Properties predicted by machine learning (not calculations):

When B₈Br₄H₂₄N₂Pb (space group Cmc2₁) is calculated with ML-r2SCAN+rVV10, the hole effective mass mh* is 1.46 m_e. When In0.5Ga0.5Sb/In0.75Ga0.25As on InP(001) is calculated with ML-HSE06 + spin-orbit coupling (remark: this method failed a lab check), the hole barrier from In₀.₅Ga₀.₅Sb into In₀.₇₅Ga₀.₂₅As is 0.97 eV. When CuMg₂Np₂O₈ (space group P6̄2c) is calculated with ML-r2SCAN+U, with HSE06's ε∞, the static k value is 14.7. When RbPtO (space group I4/m) is calculated with ML-r2SCAN+U, the predicted bandgap is 0.39 eV. We ran ML-r2SCAN+rVV10 with HSE06 band edges on a monoclinic HfSe₃ (001)/half-Heusler HoNiSb (110) junction, coincidence cell 3 (remark: 4f levels left out) and found that its hole barrier from HfSe₃ into HoNiSb is -0.52 eV. We ran ML-HSE06 on the (001) face of H₂NaO₂P (space group C2/c) (from the bulk band edges) and found that its VBM depth below vacuum is 7.23 eV. When AlCu₆Ga₂Mn₂Sc (space group P1̄) is calculated with ML-r²SCAN, the shear elastic modulus is 54 GPa. When the (011) face of IrO₆Si₂ (space group Pm) (from the bulk band edges) is calculated with ML-HSE06, the VBM depth below vacuum is 8.18 eV.